Approximate values from a learned model for materials that may not exist (not first-principles results).

Within ML-r2SCAN+rVV10, Zr(10-11) grown on cubic LaAlO3(110) (remark: this method failed a lab check) is found to have a work of separation of 2.30 J/m².